Rough figures, taken from calculations and perturbed at random.

Approximate DFT (r2SCAN) predicts the E$_b$ (positive means attraction) for Sb$_{Ge}$[+] + V$_{O}$[2+] ⇌ (Sb$_{Ge}$-V$_{O}$)[3+] for the Sb$_{Ge}$–V$_{O}$ pair in rutile GeO$_2$ (#136) to be -1.39 eV.
For N on O's site next to a vacancy of Zn in InGaZnO4 (P2/m, an ordered alloy) (remark: N_O–v_Zn(+2) can rearrange into a lower defect; the host may rearrange around N_O–v_Zn(+2); N_O–v_Zn can rearrange into a lower defect; N_O(+4) may not be converged), the E$_b$ (positive means attraction) for N$_{O}$[4+] + V$_{Zn}$[2-] ⇌ (N$_{O}$-V$_{Zn}$)[2+] at the approximate hybrid DFT (HSE06) level of theory is 5.13 eV.
With the approximate hybrid DFT (HSE06) functional, the E$_b$ (positive means attraction) for Cl$_{Te}$[+] + V$_{Zn}$[2-] ⇌ (Cl$_{Te}$-V$_{Zn}$)[-] for the Cl$_{Te}$–V$_{Zn}$ pair in zinc blende ZnTe works out to 1.34 eV.
In this work, the E$_b$ (positive means attraction) for Zn$_{Ga}$[-] + Li$_{i}$[+] ⇌ (Zn$_{Ga}$-Li$_{i}$)[0] for the Zn$_{Ga}$–Li$_{i}$ pair in β-Ga$_2$O$_3$ (#12) at the approximate PBE0 level is about 0.86 eV.
For reference, the approximate hybrid DFT (HSE06) E$_b$ (positive means attraction) for Al$_{Zr}$[0] + Ca$_{Zr}$[0] ⇌ (Al$_{Zr}$-Ca$_{Zr}$)[0] for Al on Zr's site next to Ca on Zr's site in monoclinic ZrO2 (P21/c) (remark: the host may rearrange around Al_Zr–Ca_Zr(0); the host may rearrange around Ca_Zr(0)) is 1.20 eV.
For the E$_b$ (positive means attraction) for N$_{O}$[3+] + V$_{La}$[2-] ⇌ (N$_{O}$-V$_{La}$)[+] for the N$_{O}$–V$_{La}$ pair in rhombohedral AlLaO$_3$, the approximate PBE0 value is about 3.19 eV.
The approximate hybrid DFT (HSE06) E$_b$ (positive means attraction) for Zr$_{Al}$[0] + H$_{i}$[-] ⇌ (Zr$_{Al}$-H$_{i}$)[-] for Zr on Al's site next to interstitial H in wurtzite AlN (P63mc) is 0.90 eV.
Q: What is the approximate hybrid DFT (HSE06) E$_b$ (positive means attraction) for Al$_{Zr}$[-] + C$_{O}$[2+] ⇌ (Al$_{Zr}$-C$_{O}$)[+] for Al on Zr's site next to C on O's site in monoclinic ZrO2 (P21/c)? A: about 2.36 eV.
